Predictions of a model fitted to DFT for possibly hypothetical materials (not simulated directly).

With ML-r2SCAN+rVV10, we obtain for the antimony (0001)/ML palladium diselenide contact a rigid work of separation of 0.32 J m⁻².

With ML-r2SCAN+rVV10, we obtain for the HfSiS/ML h-BN contact a rigid work of separation of 0.28 J m⁻².

Calculations on the copper (100)/ML palladium diselenide contact with ML-r2SCAN+rVV10 yield a rigid work of separation of 2.01 J m⁻².

Calculations on the Td-WTe2/ML WSi2N4 contact with ML-r2SCAN+rVV10 yield a rigid work of separation of 0.27 J m⁻².

Calculations on the osmium (0001)/ML MoSi2N4 contact with ML-r2SCAN+rVV10 yield a rigid work of separation of 0.45 J m⁻².

Calculations on monolayer Bi2Te3 on ZrTe2 with ML-r2SCAN+rVV10 yield a rigid work of separation of 0.25 J m⁻².

With ML-r2SCAN+rVV10, we obtain for the gallium (010)/ML zirconium diselenide contact a rigid work of separation of 0.77 J m⁻².

Calculations on the arsenic (01-12)/ML zirconium disulfide contact with ML-r2SCAN+rVV10 yield a rigid work of separation of 0.36 J m⁻².

With ML-r2SCAN+rVV10, we obtain for the Ti2CCl2/ML WSSe (S side down) contact a rigid work of separation of 0.29 J m⁻².

With ML-r2SCAN+rVV10, we obtain for the vanadium nitride (100)/ML bismuth oxychloride contact a rigid work of separation of 0.42 J m⁻².

With ML-r2SCAN+rVV10, we obtain for the Ta2Se/ML palladium diselenide contact a rigid work of separation of 0.37 J m⁻².

Calculations on the zinc (10-10)/ML palladium disulfide contact with ML-r2SCAN+rVV10 yield a rigid work of separation of 0.44 J m⁻².

With ML-r2SCAN+rVV10, we obtain for monolayer WSi2N4 on Cu(111) a rigid work of separation of 0.45 J m⁻².

Calculations on the copper (111)/ML tungsten disulfide contact with ML-r2SCAN+rVV10 yield a rigid work of separation of 0.83 J m⁻².

Calculations on the vanadium diselenide/ML antimony telluride contact with ML-r2SCAN+rVV10 yield a rigid work of separation of 0.29 J m⁻².

Calculations on the nickel disilicide (111)/ML tin monosulfide contact with ML-r2SCAN+rVV10 yield a rigid work of separation of 0.92 J m⁻².